{"formula": "hexagonal TaB2(10-11)/cubic Na2S(110), fit 2", "xc": "ML-r2SCAN+rVV10", "interface dipole (ID) [eV]": 1.9}
{"formula": "La12Co2NiRh3", "sg": "P21/c, monoclinic", "xc": "ML-r2SCAN", "imaginary relative permittivity (2nk) at 633 nm": 19}
{"formula": "Ni5Al4Si", "sg": "P4/mmm", "xc": "ML-r2SCAN", "volume-normalized absorption cross section of a small nanosphere in water (700–1350 nm) [μm²/μm³]": 10}
{"formula": "TaAl2GaMo2W3", "sg": "Imma", "xc": "ML-r2SCAN", "minimum unscreened plasma energy over polarizations [eV]": 3.0}
{"formula": "YSc2V3O12", "sg": "P3m1, trigonal", "xc": "ML-r2SCAN", "energy offset between the first and second valence bands [eV]": 0.01}
{"formula": "cubic TiC(100)/cubic C(111)", "xc": "ML-r2SCAN+rVV10 with HSE06 band edges", "remark": "this method failed a lab check", "hole barrier height [eV]": 1.1}
{"formula": "Sc2Pt2Ge", "sg": "Immm, orthorhombic", "xc": "ML-r2SCAN", "Fermi-surface rms average of v_F [×10⁵ m/s]": 5.3}
{"formula": "Sr2Mg2GeSi", "sg": "P4mm", "case": "Sr vacancy, in the growth that favours it most", "xc": "ML-r2SCAN with HSE06 band edges", "remark": "further charges may be stable", "formation energy E_f of the defect with charge 0 for a Fermi level at the top of the valence band [eV]": 1.8}